Estimates, from a fitted model

For each compound: ML-estimated fundamental gap [electron volts]; ML-estimated Debye characteristic temperature [K]
Li7TaN4 | 3.24, 590
Rb2Ag2PdBr6 | 1.68, 120
Ba4Ga6O13 | 4.66, 320
MgSc2Te4 | 1.22, 210
Cd2GaAgSe4 | 1.44, 190
Ta2GaNO5 | 2.93, 480
Cu3Sc2O6 | 2.04, 470
Sr4V2(Se2S7)3 | 1.59, 220
Cu4SiSe4 | 1.74, 250
Nb2Fe3O8 | 1.85, 450
SF | 4.45, 150
Ag2Mo0.2W0.8S4 [Fd-3m] | 1.93, 160
Na9Bi13O24 | 2.69, 230
Li2MgSb2S5 | 1.65, 280
Cu1.14Ag0.86ZnGeSe4 | 1.36, 230
CuGa2S4 | 1.56, 310
NaEuH3 | 1.78, 350
Cs2SeF6 | 5.10, 150
CrOBr0.96Cl0.04 | 2.14, 280
CI1.2Cl2.8 | 3.27, 130
Cs2Hg2PdCl8 | 2.53, 130
Al4SnSe7 [Pc] | 2.97, 230
Cu0.5Ge0.98As0.02Pb1.75S4 | 1.56, 200
Mg3Bi8PdO17 | 2.11, 280